{"formula": "As5P4", "sg": "#87", "xc": "ML-r²SCAN", "wavelength (dip in reflectance) [nm]": 535}
{"formula": "SrY2Ga2Sn2", "sg": "#166", "xc": "ML-r²SCAN", "wavelength (dip in reflectance) [nm]": 484}
{"formula": "ScPtCu", "sg": "I4mm", "xc": "ML-r²SCAN", "wavelength (dip in reflectance) [nm]": 523}
{"formula": "Nb3In2Ni3B15", "sg": "P-62m", "xc": "ML-r²SCAN", "wavelength (dip in reflectance) [nm]": 485}
{"formula": "La3VCr6S6", "sg": "#156", "xc": "ML-r²SCAN", "wavelength (dip in reflectance) [nm]": 509}
{"formula": "PtAc6Se5", "sg": "#12", "xc": "ML-r²SCAN", "wavelength (dip in reflectance) [nm]": 511}
{"formula": "Y4Al3In2Cu3Ir8", "sg": "#58", "xc": "ML-r²SCAN", "wavelength (dip in reflectance) [nm]": 510}
{"formula": "Ga2Os3Al", "sg": "#194", "xc": "ML-r²SCAN", "wavelength (dip in reflectance) [nm]": 490}
{"formula": "Ta3I4Ga", "sg": "Pmmm", "xc": "ML-r²SCAN", "wavelength (dip in reflectance) [nm]": 457}
{"formula": "Mg3Ni2CuAl3", "sg": "#189", "xc": "ML-r²SCAN", "wavelength (dip in reflectance) [nm]": 596}
{"formula": "Sr9Be2FeSi18", "sg": "#108", "xc": "ML-r²SCAN", "wavelength (dip in reflectance) [nm]": 523}
{"formula": "SnPdGa3", "sg": "#63", "xc": "ML-r²SCAN", "wavelength (dip in reflectance) [nm]": 561}
{"formula": "BaFeSi", "sg": "#129", "xc": "ML-r2SCAN+rVV10", "wavelength (dip in reflectance) [nm]": 478}
{"formula": "La4ZrIr5", "sg": "#123", "xc": "ML-r²SCAN", "wavelength (dip in reflectance) [nm]": 491}
{"formula": "SrAuGa3", "sg": "#63", "xc": "ML-r²SCAN", "wavelength (dip in reflectance) [nm]": 454}
{"formula": "HfZrVZn", "sg": "#99", "xc": "ML-r²SCAN", "wavelength (dip in reflectance) [nm]": 476}